Approximate values from a learned model for possibly hypothetical materials

Within ML-DFT-r2SCAN, Zn2IrSc (space group Pmmn, orthorhombic) is found to have a G-modulus of 46 GPa.
Ni2PtO4 (space group I-4) was studied in ML-DFT-HSE06, where its E_f equals -0.9 eV/atom.
V4SiSe4S4 (space group F-43m, cubic) was studied in ML-DFT-r2SCAN, where its hole mass equals 6 m₀.
amorphous Ge34As6Te44Se16 was studied in ML-r²SCAN+rVV10 (remark: a learned potential made the glass), where its Young's modulus of elasticity equals 22 GPa.
Within ML-r²SCAN with HSE06's shift, melt-quenched amorphous Sc29.3Zr10.7Si4.4O18.3N37.2 (remark: a learned potential made the glass; this method failed a lab check) is found to have a predicted Tauc gap of 3.1 eV.
melt-quenched amorphous Zr14.9Ta13.3Al3.5O68.3 was studied in ML-DFT-r2SCAN (remark: a learned potential made the glass), where its static dielectric constant equals 20.
1L WSi2N4 on a Pb(111) electrode was studied in ML-r²SCAN+rVV10 with HSE06 band edges (remark: this method failed a lab check), where its Schottky barrier to the conduction band equals 0.6 eV.
amorphous HfO2 with a crystalline Pt3Au overlayer, with 7 interfacial O atoms per nm² was studied in ML-DFT-r2SCAN (remark: a learned potential made the glass), where its work per unit area to separate the interface without relaxation equals 2.0 J/m².
Within ML-DFT-r2SCAN, La2SiTe (space group R-3m, rhombohedral) is found to have a bulk modulus K of 55 GPa.
Within ML-DFT-r2SCAN, SnCdAl2NpCa4N8 (space group P21/c, monoclinic) is found to have a total (electronic + ionic) dielectric constant of 20.
Mn7Zr (space group P4/mmm, tetragonal) was studied in ML-DFT-r2SCAN, where its predicted bandgap energy equals 0.0 eV.
ZrAl2N3 (space group P3m1, trigonal) was studied in ML-DFT-r2SCAN, where its predicted bandgap energy equals 0.0 eV.
largely disordered LaMo on amorphous Al2O3 was studied in ML-DFT-r2SCAN (remark: a learned potential made the glass), where its work per unit area to separate the interface without relaxation equals 3.4 J/m².
P63/mmc BN(0001) deposited on Pmc21 ScAlN2(110) [wurtzite (10-10)] was studied in ML-r²SCAN+rVV10 with HSE06 band edges, where its barrier height for holes going from BN to ScAlN2 equals -1.3 eV.
Within ML-r²SCAN+D3, melt-quenched amorphous germanium-arsenic-selenium (25 at.% Ge, 6 at.% As and 69 at.% Se) (remark: a learned potential made the glass) is found to have a ΔE_f of -0.1 eV/atom.
Pm-3m ErMg(110)/Im-3m Cr(110) was studied in ML-r²SCAN+rVV10 (remark: this method failed a lab check), where its work of interfacial separation equals 3.3 J/m².
Within ML-DFT-r2SCAN, ScCr4AuSe8 (space group Pm, monoclinic) is found to have a G-modulus of 25 GPa.
Within ML-r²SCAN+rVV10, Bi2InLiNa2 (space group P-4m2, tetragonal) is found to have a G-modulus of 17 GPa.
the β-AlGaO3/β-Al0.75In0.25GaO3 heterojunction, coherently strained to (001)-oriented β-Al1.5In0.25Ga0.25O3 was studied in an ML model of a dielectric-dependent hybrid + spin-orbit coupling (remark: this method failed a lab check), where its barrier height for electrons going from β-AlGaO3 to β-Al0.75In0.25GaO3 equals -0.5 eV.
amorphous Al2O3 with a crystalline Tc3AlN4 overlayer was studied in ML-DFT-r2SCAN (remark: a learned potential made the glass; this method failed a lab check), where its effective gate work function φ_m,eff equals 3.9 eV.
Within ML-DFT-r2SCAN, Mo4BiCs5O16 (space group C2/c, monoclinic) is found to have a hole mass of 15 m₀.
Sc4ZrN5 (space group I4/mmm) was studied in ML-DFT-r2SCAN, where its E_f equals -2.2 eV/atom.
Nb2BaO6 (space group P-4m2, tetragonal) was studied in ML-DFT-HSE06, where its predicted bandgap energy equals 3.4 eV.
Within an ML model of a dielectric-dependent hybrid + spin-orbit coupling, the CaZrO3/AgNbO3 heterojunction, coherently strained to (001)-oriented LaAl0.75Sc0.25O3 (remark: this method failed a lab check) is found to have a barrier height for electrons going from CaZrO3 to AgNbO3 of -2.7 eV.